Properties predicted by machine learning (not simulated directly)

Within ML-r2SCAN+rVV10 with HSE06 band edges, interstitial S (S$_{\mathrm{i}}$) in orthorhombic KNiPaS$_{3}$ (Cmcm, orthorhombic) (in the growth regime where the defect forms most readily) (remark: further charges may be stable) is found to have an energy of defect formation with the Fermi level at the gap centre of 1.3 eV.
monoclinic In$_{4}$Ga$_{6}$Te$_{6}$O$_{9}$ (Cc, monoclinic) was studied in ML-GW (G0W0@r2SCAN), where its estimated bandgap equals 1.9 eV.
Within ML-r2SCAN, quasi-harmonic to first order, orthorhombic MnGa$_{12}$Co$_{2}$Mo$_{2}$ (Ibam, orthorhombic) is found to have a mean linear thermal expansion coefficient at 300 K from r2SCAN of 13 ppm/°C.
orthorhombic TiVW$_{2}$ (Pmma, orthorhombic) was studied in ML-r²SCAN, where its plasma frequency equals 5.3 eV.
orthorhombic Sc$_{5}$Rh$_{2}$Ga$_{4}$ (Pbam, orthorhombic) was studied in ML-r²SCAN, where its plasma frequency equals 2.9 eV.
cubic VCr$_{2}$Mn (F$\bar{4}$3m, cubic) was studied in ML-r²SCAN, where its plasma frequency equals 2.9 eV.
Within ML-r²SCAN, the (010) surface of RbCaAsO4 (Pnma) (from the bulk band edges) is found to have an ionization potential (IP) of 6.4 eV.
monoclinic CaCr$_{2}$S$_{4}$ (P2$_{1}$, monoclinic) was studied in ML-r²SCAN, where its hole effective mass equals 3.0 m_e.